ML estimates for possibly hypothetical materials.

Task: estimate the ML-r2SCAN, quasi-harmonic to first order result for CaSc2C16 (Cmmm).
Answer: direction-averaged linear expansion coefficient α$_L$(300 K) computed with the r2SCAN functional 6.4 ×10⁻⁶ K⁻¹

Q: What does ML-r2SCAN give for ordered Ga$_{1.5}$In$_{0.5}$O$_3$ (R$\bar{3}$, rhombohedral)?
A: The direction-averaged coefficient of linear thermal expansion (CLTE) at 300 K is 7.5 ×10⁻⁶ K⁻¹.

Task: estimate the ML-r2SCAN, quasi-harmonic to first order result for Ni2PtCu (I4/mmm).
Answer: direction-averaged linear expansion coefficient α$_L$(300 K) computed with the r2SCAN functional 11.9 ×10⁻⁶ K⁻¹

Q: What does ML-r2SCAN, quasi-harmonic to first order give for Sc$_2$CaS$_4$ (Fd$\bar{3}$m, cubic)?
A: The direction-averaged linear expansion coefficient α$_L$(300 K) computed with the r2SCAN functional is 7.6 ×10⁻⁶ K⁻¹.